{"formula": "Al0.625Ga0.375As/Zn0.5625Cd0.4375Se heterojunction, pseudomorphic on Ge(110)", "xc": "ML-HSE06 + spin-orbit coupling", "remark": "this method failed a lab check", "conduction band offset (Zn0.5625Cd0.4375Se relative to Al0.625Ga0.375As) [eV]": -0.67}
{"formula": "In0.125Ga0.875As/In0.1875Ga0.8125As0.75P0.25 heterojunction, pseudomorphic on GaAs(001)", "xc": "ML-HSE06 + spin-orbit coupling", "remark": "this method failed a lab check", "conduction band offset (In0.1875Ga0.8125As0.75P0.25 relative to In0.125Ga0.875As) [eV]": 0.10}
{"formula": "In0.25Al0.75P/Si0.5Ge0.5 on Al0.125Ga0.875As(110)", "xc": "ML-HSE06 + spin-orbit coupling", "remark": "this method failed a lab check", "conduction band offset (Si0.5Ge0.5 relative to In0.25Al0.75P) [eV]": -0.10}
{"formula": "In0.1875Al0.8125N/Al0.75Ga0.25N on ZnO(0001)", "xc": "ML-HSE06 + spin-orbit coupling", "remark": "this method failed a lab check", "conduction band offset (Al0.75Ga0.25N relative to In0.1875Al0.8125N) [eV]": 0.51}
{"formula": "Hg0.5625Zn0.4375Te/Al0.3125Ga0.6875Sb heterojunction, pseudomorphic on InP(110)", "xc": "ML-HSE06 + spin-orbit coupling", "remark": "this method failed a lab check", "conduction band offset (Al0.3125Ga0.6875Sb relative to Hg0.5625Zn0.4375Te) [eV]": 0.39}
{"formula": "GaP/Al0.3125Ga0.6875P on GaAs0.1875P0.8125(001)", "xc": "ML-HSE06 + spin-orbit coupling", "remark": "this method failed a lab check", "conduction band offset (Al0.3125Ga0.6875P relative to GaP) [eV]": -0.14}
{"formula": "In0.25Ga0.75As/Al0.9375Ga0.0625As0.75P0.25 heterojunction, pseudomorphic on GaAs(001)", "xc": "ML-HSE06 + spin-orbit coupling", "remark": "this method failed a lab check", "conduction band offset (Al0.9375Ga0.0625As0.75P0.25 relative to In0.25Ga0.75As) [eV]": 0.26}
{"formula": "In0.3125Ga0.6875N/AlN on GaN(0001)", "xc": "ML-HSE06 + spin-orbit coupling", "remark": "this method failed a lab check", "conduction band offset (AlN relative to In0.3125Ga0.6875N) [eV]": 1.72}
{"formula": "Al0.125Ga0.875As0.4375Sb0.5625/AlSb heterojunction, pseudomorphic on InP(110)", "xc": "ML-HSE06 + spin-orbit coupling", "remark": "this method failed a lab check", "conduction band offset (AlSb relative to Al0.125Ga0.875As0.4375Sb0.5625) [eV]": 0.08}
{"formula": "In0.8125Ga0.1875As/GaAs0.375Sb0.625 heterojunction, pseudomorphic on GaSb(110)", "xc": "ML-HSE06 + spin-orbit coupling", "remark": "this method failed a lab check", "conduction band offset (GaAs0.375Sb0.625 relative to In0.8125Ga0.1875As) [eV]": 0.44}
{"formula": "In0.625Al0.375P0.375Sb0.625/In0.3125Ga0.6875As0.3125Sb0.6875 heterojunction, pseudomorphic on In0.375Al0.625As(001)", "xc": "ML-HSE06 + spin-orbit coupling", "remark": "this method failed a lab check", "conduction band offset (In0.3125Ga0.6875As0.3125Sb0.6875 relative to In0.625Al0.375P0.375Sb0.625) [eV]": -0.25}
{"formula": "Zn0.625Mg0.375S0.9375Te0.0625/Si0.375Ge0.625 heterojunction, pseudomorphic on Ge(110)", "xc": "ML-HSE06 + spin-orbit coupling", "remark": "this method failed a lab check", "conduction band offset (Si0.375Ge0.625 relative to Zn0.625Mg0.375S0.9375Te0.0625) [eV]": -0.13}
{"formula": "GaSb/Al0.5Ga0.5As0.3125Sb0.6875 heterojunction, pseudomorphic on InAs(001)", "xc": "ML-HSE06 + spin-orbit coupling", "remark": "this method failed a lab check", "conduction band offset (Al0.5Ga0.5As0.3125Sb0.6875 relative to GaSb) [eV]": 0.16}
{"formula": "ZnS0.9375Se0.0625/AlAs0.875P0.125 heterojunction, pseudomorphic on GaAs(001)", "xc": "ML-HSE06 + spin-orbit coupling", "remark": "this method failed a lab check", "conduction band offset (AlAs0.875P0.125 relative to ZnS0.9375Se0.0625) [eV]": 0.06}
{"formula": "Si0.90625Sn0.09375/CdS heterojunction, pseudomorphic on Ge(001)", "xc": "ML-HSE06 + spin-orbit coupling", "remark": "this method failed a lab check", "conduction band offset (CdS relative to Si0.90625Sn0.09375) [eV]": -0.20}
{"formula": "GaAs0.625Sb0.375/AlAs0.25Sb0.75 heterojunction, pseudomorphic on InP(001)", "xc": "ML-HSE06 + spin-orbit coupling", "remark": "this method failed a lab check", "conduction band offset (AlAs0.25Sb0.75 relative to GaAs0.625Sb0.375) [eV]": 0.47}
{"formula": "In0.3125Al0.625Ga0.0625As/In0.875Al0.125P heterojunction, pseudomorphic on InP(001)", "xc": "ML-HSE06 + spin-orbit coupling", "remark": "this method failed a lab check", "conduction band offset (In0.875Al0.125P relative to In0.3125Al0.625Ga0.0625As) [eV]": -0.24}
{"formula": "MgS/In0.375Ga0.625As heterojunction, pseudomorphic on InP(001)", "xc": "ML-HSE06 + spin-orbit coupling", "remark": "this method failed a lab check", "conduction band offset (In0.375Ga0.625As relative to MgS) [eV]": -1.16}
{"formula": "InAs/In0.75Al0.25P heterojunction, pseudomorphic on InP(001)", "xc": "ML-HSE06 + spin-orbit coupling", "remark": "this method failed a lab check", "conduction band offset (In0.75Al0.25P relative to InAs) [eV]": 0.81}
{"formula": "In0.1875Ga0.8125N/In0.1875Al0.375Ga0.4375N heterojunction, pseudomorphic on Al0.0625Ga0.9375N(0001)", "xc": "ML-HSE06 + spin-orbit coupling", "remark": "this method failed a lab check", "conduction band offset (In0.1875Al0.375Ga0.4375N relative to In0.1875Ga0.8125N) [eV]": 0.42}
{"formula": "Al0.0625Ga0.9375As0.5Sb0.5/AlAs0.75Sb0.25 heterojunction, pseudomorphic on InP(110)", "xc": "ML-HSE06 + spin-orbit coupling", "remark": "this method failed a lab check", "conduction band offset (AlAs0.75Sb0.25 relative to Al0.0625Ga0.9375As0.5Sb0.5) [eV]": 0.27}
{"formula": "In0.0625Al0.9375Sb/In0.5625Al0.4375As heterojunction, pseudomorphic on GaSb(001)", "xc": "ML-HSE06 + spin-orbit coupling", "remark": "this method failed a lab check", "conduction band offset (In0.5625Al0.4375As relative to In0.0625Al0.9375Sb) [eV]": -0.88}
{"formula": "In0.375Ga0.625As0.3125P0.6875/In0.0625Al0.1875Ga0.75Sb on In0.375Ga0.625As(001)", "xc": "ML-HSE06 + spin-orbit coupling", "remark": "this method failed a lab check", "conduction band offset (In0.0625Al0.1875Ga0.75Sb relative to In0.375Ga0.625As0.3125P0.6875) [eV]": 0.40}
{"formula": "AlAs/InP heterojunction, pseudomorphic on In0.125Ga0.875P(001)", "xc": "ML-HSE06 + spin-orbit coupling", "remark": "this method failed a lab check", "conduction band offset (InP relative to AlAs) [eV]": -0.11}